{"formula": "ZnTi3O7", "sg": "R-3", "xc": "ML-r2SCAN+U and HSE06", "static dielectric constant": 36.1}
{"formula": "Ca3Ta2CO10", "sg": "P3", "xc": "ML-r2SCANh", "static dielectric constant": 14.5}
{"formula": "Ba3Sr3In6Se5S10", "sg": "Pbam", "xc": "ML-r²SCAN", "static dielectric constant": 13.9}
{"formula": "BaBe3O4", "sg": "P-62c", "xc": "ML-r²SCAN", "static dielectric constant": 9.5}